Estimates for ideal, clean interfaces

Task: estimate the surrogate r2SCAN+rVV10 result for the W(100) [Im-3m]/CaCN2(11-20) [R-3m] interface (remark: this method failed a lab check: work of separation).
Answer: ideal work of separation (W_sep) 1.84 J m⁻²

Task: estimate the surrogate r2SCAN+rVV10 result for Pm-3m BaMoO3(100) on P-3m1 SrZn2P2(10-11) (remark: this method failed a lab check: work of separation).
Answer: ideal work of separation (W_sep) 1.5 J m⁻²

Task: estimate the surrogate r2SCAN+rVV10 result for Pnma Sr3GeO(100) on I-42d CuBSe2(110).
Answer: ideal work of separation (W_sep) 1.39 J m⁻²

Task: estimate the surrogate r2SCAN+rVV10 result for I-42d CdSnAs2(101) on P3121 Te(10-10).
Answer: ideal work of separation (W_sep) 0.42 J m⁻²

Task: estimate the surrogate r2SCAN+rVV10 result for Zn(0001) deposited on polar orthorhombic hafnia-structured HfO2(210) (remark: this method failed a lab check: a work of adhesion's change between two substrates).
Answer: separation work 0.83 J m⁻²

Q: What does surrogate r2SCAN+rVV10 give for La(111) on W2B(101) (CuAl2 structure) (remark: this method has passed no lab check, and failed one on pairs that react)?
A: The separation work is 3.39 J m⁻².

Q: What does surrogate r2SCAN+rVV10 give for the Ni2Ge(001) [Pnma]/TlInS2(0001) [P6_3/mmc] interface (remark: this method failed a lab check: work of separation)?
A: The ideal work of separation (W_sep) is 1.2 J m⁻².

Q: What does surrogate r2SCAN+rVV10 give for the SrHg(110) [Pm-3m]/ZnGeAs2(110) [I-42d] interface (remark: this method failed a lab check: work of separation)?
A: The ideal work of separation (W_sep) is 1.62 J m⁻².